These calculated values have been blurred a little, so none is exact.

We report the approximate HSE06+SOC valence band discontinuity ΔEv (positive if higher in the first layer) for Hg0.3125Mg0.6875Te/Cd0.8125Mg0.1875Te on CdTe(001) as -0.21 eV.
Result for the gallium antimonide/In0.6875Al0.25Ga0.0625P0.375Sb0.625 heterojunction on InAs(110), approximate HSE06+SOC level, valence band discontinuity ΔEv (positive if higher in the first layer): 0.2 eV.
For the magnesium sulfide/Zn0.9375Hg0.0625Se heterojunction on GaAs(001), the approximate HSE06+SOC valence band discontinuity ΔEv (positive if higher in the first layer) is about -1.7 eV.
Approximate HSE06+SOC predicts the valence band discontinuity ΔEv (positive if higher in the first layer) for the InSb0.875P0.125/In0.6875Al0.0625Ga0.25Sb heterojunction on InSb(001) (remark: a layer has next to no gap) to be 0.0 eV.
With approximate HSE06+SOC, the valence band discontinuity ΔEv (positive if higher in the first layer) for Al0.75Ga0.25N/Al0.4375Ga0.5625N on AlN(0001) (remark: this method failed a lab check: barrier for holes) is -0.43 eV.
The approximate HSE06+SOC value of the valence band discontinuity ΔEv (positive if higher in the first layer) for the In0.4375Al0.5625As0.0625P0.9375/gallium arsenide heterojunction on GaAs(001) is -0.7 eV.
Evaluating the valence band discontinuity ΔEv (positive if higher in the first layer) for the InP0.6875As0.3125/indium phosphide heterojunction on InP(001) with approximate HSE06+SOC gives 0.1 eV.
Question: For the Al0.25In0.75P/InP0.75As0.25 heterojunction on InP(001), what is the valence band discontinuity ΔEv (positive if higher in the first layer) in approximate HSE06+SOC? Answer: about -0.07 eV.
If approximate HSE06+SOC is used for the Sn0.09375Si0.90625/Si0.6875Ge0.28125Sn0.03125 heterojunction on Si0.5Ge0.5(001), the resulting valence band discontinuity ΔEv (positive if higher in the first layer) is -0.1 eV.
